Estimated by a model fitted to DFT

θ-Al2O3, nearest-neighbour pair of the Si_Al substitutional defect and a single Ag atom replacing Al by ML-predicted HSE06 => pair binding energy at total charge +1 0.27 eV